Machine-learning estimates, not calculations

At the estimated r2SCAN+rVV10 level, Ta$_2$C(0001) on LiO(0001) (remark: this method failed a lab check: work of separation) shows a work of separation of 9.84 J/m².
At the estimated r2SCAN+rVV10 level, Nb$_5$Si$_3$(101) on monoclinic MoO$_2$(100) shows a work of separation of 2.83 J/m².
According to estimated r2SCAN+rVV10, MgCu$_2$(110) on YPt$_3$(110) has a work of separation of 4.28 J/m².
At the estimated r2SCAN+rVV10 level, Nb$_5$B$_6$(010) on SnO$_2$(110) (remark: this method failed a lab check: work of separation) shows a work of separation of 3.42 J/m².
At the estimated r2SCAN+rVV10 level, the Rh(001)/TiAl-terminated Ti$_3$AlC(001) interface (remark: this method has passed no lab check, and failed one on pairs that react) shows a work of separation of 5.11 J/m².
According to estimated r2SCAN+rVV10, Cmcm Y3Ge4(001) on Pm-3m BaSnO3(100) (remark: this method failed a lab check: work of separation) has a work of separation of 2.32 J/m².
At the estimated r2SCAN+rVV10 level, Fe(100) on CrN(100) (remark: this method failed a lab check: work of separation) shows a work of separation of 3.63 J/m².
At the estimated r2SCAN+rVV10 level, R-3m PtCoO2(0001) on Pm-3m ZrIr3(111) shows a work of separation of 6.3 J/m².
At the estimated r2SCAN+rVV10 level, Pm-3m RuAl(100) on P6/mmm YSi2(10-10) shows a work of separation of 5.45 J/m².
According to estimated r2SCAN+rVV10, La$_2$TiO$_5$(100) on MoSe$_2$(0001) has a work of separation of 0.45 J/m².
According to estimated r2SCAN+rVV10, ZnSiAs$_2$(100) on CaGeN$_2$(001) has a work of separation of 1.43 J/m².
At the estimated r2SCAN+rVV10 level, Ti(10-11) on Gd$_2$BiO$_2$(001) shows a work of separation of 3.3 J/m².
At the estimated r2SCAN+rVV10 level, Zr(0001) on Be(0001) shows a work of separation of 3.62 J/m².
At the estimated r2SCAN+rVV10 level, LaRh$_2$(111) on TiW(111) [bcc (111)] shows a work of separation of 3.88 J/m².
At the estimated r2SCAN+rVV10 level, HfSi$_2$(010) on Mg(0001) shows a work of separation of 1.98 J/m².
At the estimated r2SCAN+rVV10 level, P63/mmc Lu(0001) on Pm-3m Na3OCl(110) (remark: this method failed a lab check: work of separation) shows a work of separation of 1.23 J/m².
At the estimated r2SCAN+rVV10 level, Cu$_3$Au(111) on Mg$_3$Sb$_2$(0001) (remark: this method failed a lab check: work of separation) shows a work of separation of 1.46 J/m².
At the estimated r2SCAN+rVV10 level, Ta$_2$C(01-11) on PdHg(110) shows a work of separation of 2.52 J/m².
According to estimated r2SCAN+rVV10, Cu$_2$ZnSiTe$_4$(001) on Ge(110) has a work of separation of 0.84 J/m².
According to estimated r2SCAN+rVV10, Pd$_7$Se$_4$(110) on P(010) (remark: this method failed a lab check: work of separation) has a work of separation of 1.28 J/m².
According to estimated r2SCAN+rVV10, V$_3$B$_4$(110) on Bi$_2$O$_2$Te(103) (remark: this method failed a lab check: work of separation) has a work of separation of 1.9 J/m².
At the estimated r2SCAN+rVV10 level, Ir$_3$Ge$_7$(100) on Ba$_2$PbO$_4$(001) (remark: this method failed a lab check: work of separation) shows a work of separation of 1.72 J/m².
At the estimated r2SCAN+rVV10 level, Cr(100) on Te(10-10) (remark: this method failed a lab check: work of separation) shows a work of separation of 2.2 J/m².
According to estimated r2SCAN+rVV10, HfW$_2$(100) on Ba$_3$SnO(100) has a work of separation of 2.63 J/m².